Machine-learning estimates, not calculations

According to surrogate r2SCAN+rVV10, ThN(111) on top of NdMg2(111) has an ideal work of separation (W_sep) of 2.7 J/m². At the surrogate r2SCAN+rVV10 level, PdAs2(110) on top of WTe2(001) shows an ideal work of separation (W_sep) of 0.6 J/m². According to surrogate r2SCAN+rVV10, Lu(0001) on top of TlSbTe2(0001) (remark: this method failed a lab check: work of separation) has an ideal work of separation (W_sep) of 1.7 J/m². At the surrogate r2SCAN+rVV10 level, HfIr3(110) on top of Nb3S4(10-10) shows an ideal work of separation (W_sep) of 2.8 J/m². At the surrogate r2SCAN+rVV10 level, NdPO4(010) on top of GaSe(0001) (P63/mmc) shows an ideal work of separation (W_sep) of 0.2 J/m². At the surrogate r2SCAN+rVV10 level, MgPd(111) on top of Li2ZrF6(10-10) (remark: this method failed a lab check: work of separation) shows an ideal work of separation (W_sep) of 0.4 J/m². At the surrogate r2SCAN+rVV10 level, Fe3Al2Si3(001) on top of WSe2(0001) shows an ideal work of separation (W_sep) of 0.8 J/m². At the surrogate r2SCAN+rVV10 level, R-3m Y2C(10-14) on Fd-3m HfMo2(100) shows an ideal work of separation (W_sep) of 3.4 J/m².